{"formula": "Pd2Te", "sg": "Cmme", "xc": "ML-r2SCAN", "shear modulus [GPa]": 23.8}
{"formula": "bilayer ScPS4", "xc": "ML-r2SCAN+rVV10", "remark": "this method failed a lab check", "work of separation [J/m²]": 0.229}
{"formula": "C8H6Br2N2S", "sg": "Pca21", "xc": "ML-r2SCAN+rVV10", "estimated band gap [eV]": 2.86}
{"formula": "Nb2NiGe2", "sg": "C2/m", "xc": "ML-r2SCAN", "formation energy [eV/atom]": -0.48}